ML-r2SCAN+rVV10 predicts that RuAl (110) on a TiSi (001) substrate (remark: this method failed a lab check) has a contact angle of 66 degrees.

ML-r2SCAN+rVV10 gives Sb (0001) on an Al-terminated Ti₂AlC (0001) substrate (remark: this method failed a lab check) a contact angle of 0 degrees.

ML-r2SCAN+rVV10 gives Pb (111) on a V-terminated V₃Si (001) substrate (remark: this method failed a lab check) a contact angle of 0 degrees.

ML-r2SCAN+rVV10 gives Mo (110) on a La₂O₃ (0001) substrate (remark: this method failed a lab check) a contact angle of 122 degrees.

ML-r2SCAN+rVV10 gives Sr (001) on a LaOBr (001) substrate (remark: this method failed a lab check) a contact angle of 103 degrees.

ML-r2SCAN+rVV10 gives Au (111) on a WSi₂ (001) substrate (remark: this method failed a lab check) a contact angle of 0 degrees.

ML-r2SCAN+rVV10 predicts that Li (110) on a MgF₂ (100) substrate (remark: this method failed a lab check) has a contact angle of 91 degrees.

ML-r2SCAN+rVV10 gives Pd(001) on WB(112) (α-MoB structure) (remark: this method failed a lab check) a contact angle of 9 degrees.

ML-r2SCAN+rVV10 gives Pb (001) on a Ta-terminated TaB₂ (0001) substrate (remark: this method failed a lab check) a contact angle of 0 degrees.

ML-r2SCAN+rVV10 predicts that Sn(100) on Ta2Si(101) (CuAl2 structure) (remark: this method failed a lab check) has a contact angle of 0 degrees.

ML-r2SCAN+rVV10 gives Ru (0001) on a Ti₂N (101) substrate (remark: this method failed a lab check) a contact angle of 79 degrees.

ML-r2SCAN+rVV10 gives AgMg (110) on a SnO2-terminated BaSnO₃ (001) substrate (remark: this method failed a lab check) a contact angle of 42 degrees.

ML-r2SCAN+rVV10 predicts that Sb (0001) on a Ti-terminated Ti₃AlC₂ (0001) substrate (remark: this method failed a lab check) has a contact angle of 1 degrees.

ML-r2SCAN+rVV10 gives Cu3Au(111) on HfGeO4(001) (scheelite structure) (remark: this method failed a lab check) a contact angle of 123 degrees.

ML-r2SCAN+rVV10 predicts that Sn (100) on a polar orthorhombic hafnia-structured ZrO₂ (100) substrate (remark: this method failed a lab check) has a contact angle of 95 degrees.

ML-r2SCAN+rVV10 predicts that CuPd(110) on Al-ended Ti2AlC(0001) (211 MAX structure) (remark: this method failed a lab check) has a contact angle of 20 degrees.